Calculated results with some random noise added

With approximate r2SCAN meta-GGA, we obtain for migration of the Na interstitial in BN (space group P63/mmc) (hexagonal, singly positive) an energy barrier for migration within the (0 0 1) plane of 0.21 eV.

Calculations on C on O's site next to interstitial F in monoclinic HfO2 (space group P21/c) with approximate HSE06 hybrid DFT (remark: C_O–F_i(+1) can rearrange into a lower defect; C_O–F_i can rearrange into a lower defect; F_i can rearrange into a lower defect) yield a pair binding energy (isolated defects minus complex) for C_O (q = +2) + F_i (q = -1) ⇌ (C_O–F_i) (q = +1) of 2.8 eV.

Calculations on a pair made of Cl at an interstitial site and Ge on a lattice site in diamond cubic Si with approximate HSE06 hybrid DFT yield a pair binding energy (isolated defects minus complex) for Ge_Si (q = 0) + Cl_i (q = 0) ⇌ (Ge_Si–Cl_i) (q = 0) of -0.39 eV.

Calculations on a pair made of an O self-interstitial and Sn substituting for Ga in β-Ga2O3 with approximate HSE06 hybrid DFT (remark: Sn_Ga–O_i(+1) is lower with its parts further apart) yield a (2+/1+) defect level above the top of the valence band of 0.81 eV.

Calculations on a pair made of F substituting for O and F substituting for O in alpha-quartz GeO2 (space group P3121) with approximate HSE06 hybrid DFT yield a (2+/0) defect level above the top of the valence band of 3.51 eV.

With approximate HSE06 hybrid DFT, we obtain for W on Hf's site next to a vacancy of Hf in HfZrO4 (space group Pc) (an ordered alloy) (remark: W_Hf–v_Hf can rearrange into a lower defect; v_Hf(0) can rearrange into a lower defect; the host may rearrange around v_Hf(0); v_Hf can rearrange into a lower defect; a level of W_Hf–v_Hf may be missing) a pair binding energy (isolated defects minus complex) for neutral defects of 3.8 eV.

With approximate HSE06 hybrid DFT, we obtain for a pair made of H at an interstitial site and a vacancy on the Hf sublattice in zircon-type HfSiO4 a (1-/3-) defect level above the top of the valence band of 2.26 eV.

Calculations on a vacancy of N next to a vacancy of Si in Si2N2O (space group Cmc21) with approximate HSE06 hybrid DFT (remark: v_N–v_Si can rearrange into a lower defect; v_N can rearrange into a lower defect; v_Si can rearrange into a lower defect) yield a pair binding energy (isolated defects minus complex) for V_N (q = +1) + V_Si (q = -1) ⇌ (V_N–V_Si) (q = 0) of 4.43 eV.

Calculations on a pair made of F at an interstitial site and P substituting for Si in alpha-quartz SiO2 (space group P3221) with approximate HSE06 hybrid DFT (remark: P_Si–F_i(0) is lower with its parts further apart; F_i can rearrange into a lower defect) yield a pair binding energy (isolated defects minus complex) for P_Si (q = +1) + F_i (q = -1) ⇌ (P_Si–F_i) (q = 0) of 0.92 eV.

Calculations on vacancy-assisted diffusion of substitutional S on O sites in La2O3 (space group P-3m1) (hexagonal, doubly positive) with approximate r2SCAN meta-GGA yield an energy barrier for migration within the (0 0 1) plane of 1.09 eV.

With approximate HSE06 hybrid DFT, we obtain for Ta migration by the interstitial mechanism in AlAs (space group F-43m) (zinc-blende, charge +2, unpaired electrons: 3) (remark: If the spin changes on the way, to 1 unpaired electrons, the barrier in r2SCAN could be as low as 2.27 eV; If the spin changes on the way, to 1 unpaired electrons, the barrier in HSE06 could be as low as 2.34 eV) a migration barrier in all three dimensions of 2.41 eV.

With approximate HSE06 hybrid DFT, we obtain for a pair made of a C self-interstitial and P substituting for C in 4H-SiC (space group P63mc) (remark: P_C–C_i(0) is lower with its parts further apart) a pair binding energy (isolated defects minus complex) for neutral defects of 1 eV.

With approximate HSE06 hybrid DFT, we obtain for a pair made of Na substituting for Ca and La substituting for Ca in CaF2 (space group Fm-3m) a pair binding energy (isolated defects minus complex) for neutral defects of 8.34 eV.

With approximate HSE06 hybrid DFT, we obtain for a pair made of O substituting for N and Fe substituting for Ga in wurtzite GaN (space group P63mc) a pair binding energy (isolated defects minus complex) for EF = Ev + Eg/2 of -0.07 eV.

Calculations on F on O's site next to Si on Zr's site in monoclinic ZrO2 (space group P21/c) with approximate HSE06 hybrid DFT yield a (1+/1-) defect level above the top of the valence band of 4.62 eV.

With approximate HSE06 hybrid DFT, we obtain for a pair made of F substituting for O and Al substituting for Ti in antiferrodistortive SrTiO3 (remark: sensitive to the host's soft mode; the perfect host can distort, which the reference lacks) a pair binding energy (isolated defects minus complex) for Al_Ti (q = 0) + F_O (q = +1) ⇌ (Al_Ti–F_O) (q = +1) of 0.24 eV.